Properties predicted by machine learning for real and hypothetical materials (not simulated directly):

1. SrMo2O4 (Fd-3m): ML-PBEsol+U static dielectric constant 10.2